ML-r2SCAN+rVV10 with HSE06 band edges gives t-HfO2 (001) covered by tetragonal ZnCN2 (110) a band offset VBM(ZnCN2) − VBM(HfO2) of 1.59 eV.